Predictions of a model fitted to DFT for real and hypothetical materials (not simulated directly)

With ML-DFT (r2SCAN), we obtain for HfZrCuZn2Al (space group Cm) an ωp,min of 2.85 eV.